Surrogate-model predictions

compound  space group  case  method  remark  result
monoclinic HfO2  -  one Sn atom in place of a host Hf atom adjacent to an interstitial Cr atom  estimated HSE06  shallow levels aren't counted  ε(+3/+2) − E_V 2.12 eV
diamond cubic Si  Fd-3m  P on Si's site next to interstitial Fe  ML-estimated HSE06  -  binding energy of the complex formed via P_Si(+1) + Fe_i(0) → P_Si–Fe_i(+1) -0.01 eV
beta-Ga2O3  C2/m  Sr replacing a Ga atom beside Mg on the Ga site  ML-predicted HSE06  -  binding energy (positive if they attract) (Mg_Ga(0) + Sr_Ga(+1) → Mg_Ga–Sr_Ga(+1)) 0.76 eV
bixbyite In2O3  Ia-3  Hf_In substitutional defect paired with B on the In sublattice at nearest-neighbour distance  estimated HSE06  -  binding energy (attraction positive) for B_In(+1) + Hf_In(+1) → B_In–Hf_In(+2) -0.04 eV
2H-AlN  -  Mg replacing an Al atom next to an extra, interstitial C atom  surrogate HSE06  -  binding energy (positive if they attract) (Mg_Al(-1) + C_i(-1) → Mg_Al–C_i(-2)) -0.13 eV
anatase TiO2  I41/amd  complex of Si at an O site and a missing Ti atom  surrogate HSE06  -  binding energy (positive if they attract) (Si_O(+4) + v_Ti(-4) → Si_O–v_Ti(0)) 4.07 eV
sapphire (Al2O3)  -  first-neighbour pair formed by interstitial C and one Sn atom in place of a host Al atom  ML-HSE06  -  complex binding energy with E_F at mid-gap 0.5 eV
wurtzite GaN  -  nearest-neighbour pair of substitutional As on the N site and Ta at a site normally held by Ga  ML-predicted HSE06  shallow levels aren't counted  thermodynamic +2/+1 level above the valence band 2.38 eV
2H-WS2  P63/mmc  Mo_W substitutional defect with Zn at a site normally held by W as its nearest neighbour  estimated HSE06  shallow levels aren't counted  transition level below conduction band (-2/-3) 0.38 eV
4H-SiC  -  Ti_Si substitution beside F replacing a Si atom  ML-HSE06  shallow levels aren't counted  ε(+3/+2) − E_V 0.28 eV
alpha-CaF2  -  nearest-neighbor pair of Te in place of one F atom and substitutional Sr on the Ca sublattice  ML-predicted HSE06  -  association energy for Sr_Ca(0) + Te_F(-1) → Sr_Ca–Te_F(-1) 0.42 eV
rutile GeO2  -  complex of one Al atom in place of a host Ge atom and Sr substituting for Ge at nearest-neighbour separation  ML-predicted HSE06  -  binding energy (positive if they attract) (Fermi level at the conduction band's bottom) -0.74 eV